Ga₁₀IrBa₂ (I4/mmm) by ML-DFT-r2SCAN -> plasma frequency 4.14 eV
Rh₄La₂Ge₃As (P4̄m2) by ML-DFT-r2SCAN -> plasma frequency 3.57 eV
Zn₁₅Ir₂La₂ (R3̄m) by ML-DFT-r2SCAN -> plasma frequency 3.22 eV
ZnAu₃La₃ (C2/m) by ML-DFT-r2SCAN -> plasma frequency 2.70 eV
Ga₇V₂₄Al₄Ge (Pnnm) by ML-DFT-r2SCAN -> plasma frequency 1.61 eV
YCaSe₂ (R3̄m) by ML-r2SCAN+rVV10 -> plasma frequency 4.33 eV
Ga₂SnPt₇As₂ (Cmmm) by ML-DFT-r2SCAN -> plasma frequency 3.98 eV
Ni₂Co (P3̄m1) by ML-DFT-r2SCAN -> plasma frequency 7.16 eV
NiAl2Si2 (Immm) by ML-DFT-r2SCAN -> plasma frequency 6.07 eV
AlZn₃Ca₂Ge₄ (P4̄m2) by ML-DFT-r2SCAN -> plasma frequency 5.12 eV
PbTiHfN (P4/mmm) by ML-DFT-r2SCAN -> plasma frequency 4.73 eV
PtCo₂Sc₆ (P3̄1m) by ML-r2SCAN+rVV10 -> plasma frequency 2.08 eV
InAgCa (C2/m) by ML-DFT-r2SCAN -> plasma frequency 4.39 eV
Ba₆AsPo₂I₃ (C2/m) by ML-r2SCAN+rVV10 -> plasma frequency 2.79 eV
Au₄Rh₁₂ZnV₂ (C2) by ML-DFT-r2SCAN -> plasma frequency 3.20 eV
Y4ScCd5Ga18P2 (Cm) by ML-DFT-r2SCAN -> plasma frequency 3.78 eV
Mn7SbN2 (P4/mmm) by ML-DFT-r2SCAN -> plasma frequency 2.98 eV
Ca₃Sr₂Si₇ (P6̄2m) by ML-DFT-r2SCAN -> plasma frequency 2.65 eV
Pd₆KSe₂ (R3̄m) by ML-DFT-r2SCAN -> plasma frequency 2.84 eV
Nd6Sc3Ge4C2 (P4/mbm) by ML-DFT-r2SCAN -> plasma frequency 1.59 eV
Pd₆MgCa (Pmm2) by ML-DFT-r2SCAN -> plasma frequency 3.78 eV
Ir₉Ti₁₂Sc₂Zr (Pmmm) by ML-DFT-r2SCAN -> plasma frequency 2.83 eV
Sn₄PdNi₂ (C2/m) by ML-DFT-r2SCAN -> plasma frequency 5.46 eV
AlCeGe (P6₃/mmc) by ML-r2SCAN+rVV10 -> plasma frequency 1.90 eV